| formula | symmetry | functional | result |
|---|---|---|---|
| RhCr7Nd8O24 | P-1 | ML-r2SCAN+U | m_h* 5.8 mₑ |
| GaInZn3O6 | P4/n | ML-DFT-r2SCAN | m_h* 2.73 mₑ |
| Li3AsP2SO | R-3 | ML-DFT-r2SCAN | m_h* 0.97 mₑ |
| SnAuZnCuS4 | I-4 | ML-r2SCAN+rVV10 | m_h* 0.84 mₑ |
| GdKH4 | Pnma | ML-DFT-r2SCAN | m_h* 1.98 mₑ |
| C4H4N6 | Fdd2 | ML-r2SCAN+rVV10 | m_h* 8.9 mₑ |
| CrMnCaP3O12 | Pm | ML-r2SCAN+U | m_h* 3.7 mₑ |
| ordered Mg0.1Zn0.1Hg0.8S | R3m | ML-r2SCAN, averaged at 300 K, over all directions | average hole effective mass 0.91 mₑ |
| ZnPd2F6 | P42/mnm | ML-DFT-r2SCAN | m_h* 3.7 mₑ |
| ordered NaW0.5Mo0.5S3 | P21/c | ML-r2SCAN+U | m_h* 2.05 mₑ |
| ZnMoO6Se | Cmcm | ML-DFT-r2SCAN | m_h* 3.06 mₑ |
| Ca4Li2SiTe3 | Pmmn | ML-r2SCAN+rVV10 | m_h* 0.54 mₑ |
| Y2CdVO6 | R-3 | ML-r2SCAN+U | m_h* 8.5 mₑ |
| CuSe6Br2 | P-1 | ML-r2SCAN+rVV10 | m_h* 3.01 mₑ |
| CaK2CsBr5 | Immm | ML-r2SCAN+rVV10 | m_h* 2.72 mₑ |
| SnBi2K2S6 | P-1 | ML-r2SCAN+rVV10 | m_h* 1.37 mₑ |
| Ni4TiZr2Sb4 | I-42m | ML-DFT-r2SCAN | m_h* 0.90 mₑ |
| Zr3Sr2Ba2O8Se2 | I4/mmm | ML-DFT-r2SCAN | m_h* 0.91 mₑ |
| C26H30N8O6S2 | P-1 | ML-r2SCAN+rVV10 | m_h* 11.0 mₑ |
| Ba3Ta2O8 | C2/c | ML-DFT-r2SCAN | m_h* 8.7 mₑ |
| GaOCl (gallium oxychloride) | Pmmn | ML-r2SCAN+rVV10 | m_h* 1.76 mₑ |
| Ba4GeS5 | I4 | ML-r2SCAN+rVV10 | m_h* 2.01 mₑ |
| Mo4NiS8 | P63mc | ML-DFT-r2SCAN | m_h* 1.76 mₑ |
| CrLaSeO6 | P-31c | ML-r2SCAN+U | m_h* 7.5 mₑ |